Learned estimates of DFT results for possibly hypothetical materials (not calculations)

ML-r2SCAN gives Ni13Ca7As4P9 in P-31m, no. 162 a B/G of 2.0.
ML-r2SCAN gives Au2Ni4Y2La in C2/m, no. 12 a B/G of 3.2.
ML-r2SCAN+rVV10 gives Sn3BaTe4 in Cmmm, no. 65 a B/G of 1.8.
ML-r2SCAN predicts that PdIr2Rh9 in P4/mmm, no. 123 has a B/G of 1.8.
ML-r2SCAN predicts that Mn2PtTe4 in Fd-3m, no. 227 has a B/G of 3.7.
ML-r2SCAN gives Ti3SiMo2 in Immm, no. 71 a B/G of 2.7.
ML-r2SCAN+U gives FeAl2MnO6 in C2/c, no. 15 a B/G of 2.2.
ML-r2SCAN predicts that ZrCs6H3F13 in R-3, no. 148 has a B/G of 2.5.
ML-r2SCAN predicts that Al3Nb12Mo in Pmmm, no. 47 has a B/G of 2.7.
ML-r2SCAN predicts that BaMg2Ni2 in I4/mmm has a B/G of 2.0.
ML-r2SCAN predicts that PbSnHf6K4Se16 in P-6m2, no. 187 has a B/G of 1.8.
ML-r2SCAN predicts that Te6Fe16Ge7 in P4/mcc, no. 124 has a B/G of 1.8.
ML-r2SCAN predicts that Na2Sb in P-62c, no. 190 has a B/G of 1.6.
ML-r2SCAN gives Zr8C7 in P4_332, no. 212 a B/G of 1.3.
ML-r2SCAN+rVV10 predicts that La4FeBiSb2Au4 in P2_1/m, no. 11 has a B/G of 2.5.
ML-r2SCAN gives ZrMo2N5 in P-6m2 a B/G of 2.0.
ML-r2SCAN+rVV10 gives AlLaTe3 in Cmcm, no. 63 a B/G of 2.3.
ML-r2SCAN gives Hf3ZrAl6V12Zn2 in Pbam a B/G of 1.7.
ML-r2SCAN+rVV10 gives RuBiF7 in P4/n, no. 85 a B/G of 1.7.
ML-r2SCAN+rVV10 predicts that PuBi3K3S8 in R-3m, no. 166 has a B/G of 1.8.
ML-r2SCAN gives Sn13Rh4Ca7 in R3m, no. 160 a B/G of 2.0.
ML-r2SCAN+rVV10 predicts that ZnSr6N in C222_1, no. 20 has a B/G of 1.8.
ML-r2SCAN gives Ni3Nb2TaAs6 in Pm, no. 6 a B/G of 1.9.
ML-r2SCAN gives ZnPdLaSi2 in I-4m2, no. 119 a B/G of 1.7.